Properties predicted by machine learning for materials that may not exist.

Calculations on InTiO<sub>3</sub> (R-3) with ML-r²SCANh (remark: without LO-TO splitting) yield an ω<sub>max</sub>(Γ) of 682 cm⁻¹.

Calculations on a (010)-oriented surface of La<sub>3</sub>Ni<sub>6</sub>Zn<sub>5</sub> (Immm) with ML-r²SCAN+rVV10 yield a specific surface energy of 1.39 J/m^2.

Calculations on a (0001)-oriented surface of Mn<sub>5</sub>Ge<sub>3</sub> (P6<sub>3</sub>/mcm) with an ML model of the study of adsorption in HSE06 (starting from r²SCAN's structures) yield a HSE06 adsorption energy of H of -0.61 eV.

With ML-DFT-r2SCAN, we obtain for Li<sub>3</sub>CaVN<sub>3</sub> (R-3) an estimated E<sub>g</sub> of 1.12 eV.

With ML-r²SCAN+U, we obtain for Mg2CoWO6 (P-1) (remark: without LO-TO splitting) an ω<sub>max</sub>(Γ) of 826 cm⁻¹.

Calculations on an isolated Cu solute atom in Bi (elemental bismuth) (Fm-3m) with ML-DFT-r2SCAN yield a solution energy E<sub>sol</sub> (elemental solute reference) of 1.06 eV.

Calculations on the (101) surface plane of La3AgN3 (P4/mmm) with ML-DFT-r2SCAN yield a specific surface energy of 0.83 J/m^2.

Calculations on a (01-12)-oriented surface of Zr<sub>3</sub>Te<sub>2</sub>S<sub>4</sub> (P-3m1) with ML-DFT-r2SCAN yield a r²SCAN adsorption energy of O of 0.05 eV.